Estimates for ideal, clean interfaces

With ML-r2SCAN+rVV10, we obtain for a film of Hf(0001) on RuB₂(210) (remark: this method has passed no lab check, and failed one on pairs that react) an interfacial work of separation of 5 J/m².
With ML-r2SCAN+rVV10, we obtain for a hexagonal Pt₂Si₃(0001)/fcc Pd(111) junction an interfacial work of separation of 4.3 J/m².
Calculations on a hexagonal Sc₅Si₃(101̄0)/cubic BaNbO₃(110) junction with ML-r2SCAN+rVV10 yield an interfacial work of separation of 2.3 J/m².
Calculations on a rhombohedral TlBiS₂(101̄4)/rock-salt MgO(100) junction with ML-r2SCAN+rVV10 yield an interfacial work of separation of 0.5 J/m².
Calculations on Cmcm Hf3AlN(010) on P4/mbm Ta3B2(110) with ML-r2SCAN+rVV10 yield an interfacial work of separation of 5.8 J/m².
Calculations on a tetragonal Hf₂Si(101)/hexagonal BaAgSb(0001) junction with ML-r2SCAN+rVV10 (remark: this method failed a lab check: work of separation) yield an interfacial work of separation of 1 J/m².
With ML-r2SCAN+rVV10, we obtain for a WC-type MoP(101̄1)/hexagonal Co(0001) junction an interfacial work of separation of 4.1 J/m².
With ML-r2SCAN+rVV10, we obtain for a fcc Co(100)/cubic V₃Si(100) junction an interfacial work of separation of 4.6 J/m².
Calculations on a hexagonal ZrB₂(101̄1)/rhombohedral RbSmSe₂(101̄4) junction with ML-r2SCAN+rVV10 (remark: this method failed a lab check: work of separation) yield an interfacial work of separation of 1.2 J/m².
Calculations on a CsCl-type LiTl(111)/D022 NbGa₃(101) junction with ML-r2SCAN+rVV10 yield an interfacial work of separation of 1.8 J/m².
Calculations on a cubic TbHg(111)/cubic PrB₆(111) junction with ML-r2SCAN+rVV10 yield an interfacial work of separation of 2.2 J/m².
With ML-r2SCAN+rVV10, we obtain for a CsCl-type PrHg(110)/cubic NaCl(110) junction (remark: this method failed a lab check: work of separation) an interfacial work of separation of 0.8 J/m².